These calculated values have been blurred a little, so none is exact

| Formula | Symmetry | Case | Functional | Remark | Result |
|---|---|---|---|---|---|
| monoclinic HfO2 | P21/c | nearest-neighbour pair of a single F atom replacing O and a single O vacancy | approximate HSE06 | - | location of ε(0/-1) above the valence band edge 5.12 eV |
| theta-Al2O3 | C2/m | F on O's site next to a vacancy of Al | approximate HSE06 | - | ε(-1/-2) above the valence band maximum 1.23 eV |
| wurtzite GaN | - | Sc on the Ga site paired with a N interstitial | approximate HSE06 | - | ε(0/-1) referenced to the valence band edge 2.12 eV |
| monoclinic Ga2O3 | - | F on O's site next to N on O's site | approximate HSE06 | F_O–N_O(+4) may not be converged | transition level above valence band (+4/+2) 0.25 eV |
| 4H-SiC | - | Mg_Si-P_Si pair | approximate HSE06 | - | transition level above valence band (0/-1) 0.82 eV |
| zinc-blende GaAs | - | nearest-neighbor pair of a Ga atom occupying an As site and C at an As site | approximate HSE06 | - | ε(0/-1) − E_V 0.37 eV |
| Hf0.5Zr0.5O2 in hafnia's polar orthorhombic form, with Hf and Zr in alternate (001) planes | - | oxygen interstitial beside an oxygen atom at an interstitial site | approximate HSE06 | the host may rearrange around O_i–O_i(+4); O_i–O_i(+4) may not be converged | E(+4/+2) − E_VBM 0.24 eV |
| quartz-type GeO2 | - | Ti replacing a Ge atom | approximate HSE06 | - | ε(+1/0) − E_V -0.08 eV |
| α-quartz SiO2 | - | As_Si-H_i complex | approximate HSE06 | - | 0/-2 level, VBM-referenced 7.58 eV |
| silicon | - | Ga_Si-C_i complex | approximate HSE06 | the host may rearrange around Ga_Si–C_i(+1) | ε(+1/0) − E_V 0.84 eV |
| ZrSiO4 | I41/amd | substitutional lanthanum on the zirconium sublattice next to a lanthanum atom occupying a zirconium site | approximate HSE06 | - | 0/-1 level relative to the VBM 0.81 eV |
| zinc-blende GaSb | - | single Si atom replacing Sb as a nearest neighbour of a vacancy on the Ga sublattice | approximate HSE06 | Si_Sb–v_Ga can rearrange into a lower defect | transition level for -2/-3 relative to the VBM 0.58 eV |